# Surrogate-model predictions for real and hypothetical materials (not calculations)

Calculations on the (110) facet of Ta3Co6NiPd2 in Fm-3m, #225 with ML-RPBE yield an adsorption energy of N by RPBE of -1.5 eV. Calculations on F on Se's site in CdZn4Se4S in I-4 (in the growth that favours it most) with ML-r2SCAN+rVV10 with HSE06 band edges (remark: further charges may be stable) yield a formation energy with Fermi level in mid gap of 1.1 eV. Calculations on amorphous silicon titanium scandium oxynitride (Si0.87Ti0.07Sc0.06O1.155N0.543) with ML-DFT-r2SCAN (remark: a learned potential made the glass) yield a predicted gap with tail states of 2.2 eV. With ML-DFT-r2SCAN, we obtain for a dilute Pt solute in Pd in Fm-3m a heat of solution from its element of -0.1 eV. Calculations on the diamond(110)/ZrTe3 interface with ML-r2SCAN with HSE06 band edges (remark: this method failed a lab check) yield an electron barrier of 3.8 eV. With ML-r2SCAN+rVV10, we obtain for monolayer WSSe (Se side down) on ZrSiS a unrelaxed work of separation of 0.3 J/m². With ML-DFT-r2SCAN, we obtain for HfZn8Pd3O16 in I41/amd an electronic permittivity of 5.9. Calculations on Ti5AlC6 in Pmm2, #25 with ML-DFT-r2SCAN yield a plasma frequency of 3.6 eV. With ML-DFT-r2SCAN, we obtain for Cd4B6O13 in I-43m, #217 (temperature: 300) a mean lattice thermal conductivity with one isotope of each element at 300 K by the Boltzmann equation in r2SCAN of 12 W/(m K). Calculations on PdZn on BeTe(110) with ML-r2SCAN with HSE06 band edges (remark: this method failed a lab check) yield an electron barrier of 1.8 eV. With ML-r2SCAN with HSE06's shift, we obtain for amorphous zinc lanthanum oxynitride (Zn0.67La0.33O0.906N0.173) (remark: a learned potential made the glass; this method failed a lab check) a predicted Tauc gap of 2.8 eV. With ML-DFT-r2SCAN, we obtain for Ta and Ti on each other's sites in TiTa2 in P42/mnm (charge: 0) an energy to exchange two nearby atoms of 0.1 eV. Calculations on amorphous silicon lanthanum aluminum oxynitride (Si0.57La0.26Al0.17O0.892N0.595) with ML-DFT-HSE06 (remark: a learned potential made the glass) yield a predicted gap with tail states of 4.2 eV. With ML-r2SCAN+rVV10, we obtain for amorphous Ga0.74Zn0.19Ge0.07O1.44 (remark: a learned potential made the glass) a formation energy of -1.9 eV/atom. Calculations on Al3In4Hg2As3Se7 in Cmc21, #36 with ML-DFT-r2SCAN yield an electronic permittivity by r2SCAN of 8. Calculations on La2Ge in P4/mmm, #123 with ML-DFT-r2SCAN yield a bulk modulus of 49 GPa. With ML-r2SCAN and HSE06, we obtain for YAg2O4 in C2/c, #15 a static permittivity of 13. With ML-DFT-r2SCAN, we obtain for the InGaP2(001)/Ta3Au interface an interface energy of 0.3 J/m². With ML-r2SCAN on a learned potential's paths, we obtain for migration of the B interstitial in nickel monoboride in P-6m2, #187 (path: the easiest) a migration barrier of 0.7 eV. With ML-DFT-HSE06, we obtain for the (100) facet of Rb5SiP3 in Pnma, #62 (from the bulk band edges) an ionization potential of 2.2 eV. With ML-r2SCAN+U, we obtain for Cu2Pd3O5 in Cccm a hole mass of 1.9 m_e. With ML-HSE06 + SOC, we obtain for the junction between In0.8125Al0.1875As and InAs0.625P0.375, (001) orientation, at the in-plane lattice constant of InP (remark: this method failed a lab check) an electron barrier from the first layer into the second of -0.1 eV. Calculations on amorphous Ta84Cr16 oxide with ML-r2SCAN with HSE06's shift (remark: a learned potential made the glass; this method failed a lab check) yield a predicted Tauc gap of 4.3 eV. With ML-DFT-HSE06, we obtain for H in an interstitial position in BaCu2O2 in I41/amd, #141 (remark: further charges may be stable) a transition level above valence band (+1/0) of 1.8 eV.